Estimated by a model fitted to DFT

monoclinic HfO2 (P21/c), N on O's site next to Sn on Hf's site
functional: surrogate hybrid DFT (HSE06)
remark: shallow levels aren't counted
transition level above valence band (+5/+4): 0.57 eV